{"formula": "K4Ga2O7", "sg": "P-1, #2", "xc": "ML-r²SCAN", "universal elastic anisotropy index": 0.9}
{"formula": "RuUSi", "sg": "Pnma, #62", "xc": "ML-r²SCAN", "universal elastic anisotropy index": 0.4}
{"formula": "Nb3In2Sn2Ge2Au3", "sg": "Pm, #6", "xc": "ML-r²SCAN", "universal elastic anisotropy index": 0.5}
{"formula": "Sc6Mn2As4Rh3", "sg": "Immm, #71", "xc": "ML-r²SCAN", "universal elastic anisotropy index": 0.21}
{"formula": "Ni3Ti3P8Se15", "sg": "P-1, #2", "xc": "ML-r²SCAN+rVV10", "universal elastic anisotropy index": 2.3}
{"formula": "Bi3GaBa2", "sg": "Pmm2, #25", "xc": "ML-r²SCAN", "universal elastic anisotropy index": 4}
{"formula": "niobium(V) oxide", "sg": "C2/c, #15", "xc": "ML-r²SCAN", "universal elastic anisotropy index": 0.9}
{"formula": "ZnNiY2O6", "sg": "Aea2, #41", "xc": "ML-r²SCAN+U", "universal elastic anisotropy index": 0.3}
{"formula": "Rh12Sn2La4Ca3", "sg": "C222, #21", "xc": "ML-r²SCAN", "universal elastic anisotropy index": 0.4}
{"formula": "MoAl2Ti9Ta2Zr4", "sg": "Immm, #71", "xc": "ML-r²SCAN", "universal elastic anisotropy index": 0.4}
{"formula": "Zr3Ge3PdAs4", "sg": "Pm, #6", "xc": "ML-r²SCAN", "universal elastic anisotropy index": 0.3}
{"formula": "RhLaSbO", "sg": "P4/nmm, #129", "xc": "ML-r²SCAN", "universal elastic anisotropy index": 0.6}
{"formula": "HoNaS2", "sg": "R-3m, #166", "xc": "ML-r²SCAN", "universal elastic anisotropy index": 0.4}
{"formula": "AlV3B6W", "sg": "Pm, #6", "xc": "ML-r²SCAN", "universal elastic anisotropy index": 0.12}
{"formula": "Nb9OsO20", "sg": "P-1, #2", "xc": "ML-r²SCAN+rVV10", "universal elastic anisotropy index": 0.7}
{"formula": "WPbTe4", "sg": "P2_1/c, #14", "xc": "ML-r²SCAN", "universal elastic anisotropy index": 2.5}